Machine-learned estimates follow: all values approximate what the named method would give, and none is a calculation or measurement. Some random noise has been added.

The ML-HSE06 data give the association energy (neutral pair from neutral constituents, positive if bound) for a nearest-neighbor Mo(i)–Al(i) pair in Si-I as 0.5 eV.
Result for Ta on Si's site next to interstitial Ti in diamond cubic Si (Fd-3m), ML-HSE06 level, binding energy of the complex for neutral defects (isolated defects minus complex): 1.3 eV.
Note on the C_i defect trapped by a single Bi2V defect in Si-I (remark: all defects neutral): stepwise interstitial binding energy with ML-HSE06 is about 3.5 eV.
Result for F at an interstitial site attached to the dopant-decorated vacancy BiV in Si-I, ML-HSE06 level, incremental binding energy (separate cluster and interstitial minus the combined complex, all neutral): 2.5 eV.
Within ML-HSE06, the binding energy (positive if they attract) (between neutral defects) for a substitutional O atom complexed with a substitutional Mo atom in diamond cubic silicon (Fd-3m, No. 227) comes to 2.3 eV.
The entry for the niobium–ruthenium complex (Nb$_{\mathrm{i}}$–Ru$_{\mathrm{Ge}}$) in zinc-blende Si$_{0.5}$Ge$_{0.5}$ (an ordered alloy) records the ML-HSE06 E$_b$ (energy released on pairing) for neutral pair from neutral constituents as 1.4 eV.
For $\mathrm{N_{Ge}}$–$\mathrm{P_{Ge}}$ in diamond-cubic Ge (Fd$\bar{3}$m), the complex binding energy (neutral pair from neutral constituents, isolated defects minus complex) expected from ML-HSE06 is 1.5 eV.
With exchange and correlation described by ML-HSE06, the Eb (neutral pair from neutral constituents, positive if bound) for Se on Si's site next to interstitial Ag in diamond cubic Si (Fd-3m) is about 0.3 eV.
If you need the total neutral-cluster binding energy for the vacancy-dopant cluster BiZnV in Si (silicon), ML-HSE06 gives 4.0 eV.
The interstitial-to-cluster binding energy obtained with ML-HSE06 for the Pt_i defect trapped by the vacancy-dopant cluster Al4V in diamond cubic Si (Fd-3m) (remark: all defects neutral) is 3.0 eV.
Using ML-HSE06, we find that the sequential binding energy (energy with which the preformed neutral cluster holds one further neutral interstitial) for the complex formed when one N atom in an interstitial position joins a dopant-vacancy complex of composition Be3V in α-Ge is about 4.76 eV.
Density functional theory with ML-HSE06 puts the binding energy (positive if bound) for neutral defects for Ti on Si's site next to interstitial Ta in diamond cubic Si (Fd-3m) at 1.8 eV.
The short answer is that the ML-HSE06 capture energy (drop in energy on adding one neutral interstitial to the neutral cluster) for a single C3V defect in diamond cubic Si (Fd-3m) with Ti at an interstitial site attached is 4.8 eV.
[ML-HSE06] The binding energy (positive if they attract) (between neutral defects) for Pt on Si's site next to interstitial Ru in diamond cubic Si (Fd-3m) is 1.6 eV.
Question: For the Al(Si)–Ruᵢ pair in diamond cubic silicon, what is the E_bind (neutral pair from neutral constituents, energy cost of separating the pair) in ML-HSE06? Answer: about 1.7 eV.
Using ML-HSE06, we find that the binding energy (positive if they attract) (between neutral defects) for a nearest-neighbor C_{i}–Co_{Si} pair in zinc blende SiGe (an ordered alloy) is 2.0 eV.
Question: For diamond-cubic Ge (Fd-3m) containing one Fe atom in an interstitial position attached to a dopant-vacancy complex of composition BiV (remark: all defects neutral), what is the binding energy of the added interstitial in ML-HSE06? Answer: about 3.03 eV.
The Eb (> 0 is attractive) for neutral defects that ML-HSE06 assigns to interstitial Co next to interstitial N in diamond-cubic Ge (Fd-3m) is about 1.8 eV.
